Neural-network predictions for known or invented materials (not simulated directly).

Crystal & Functional & Remark & n-SBH [eV] \\
\hline
Cu$_{3}$Au (111)/1L ZrS$_{3}$ & ML-r2SCAN+rVV10 with HSE06 band edges & this method failed a lab check & 0.12 \\
TiC (100)/1L GeSe & ML-r2SCAN+rVV10 with HSE06 band edges & this method failed a lab check & 1.25 \\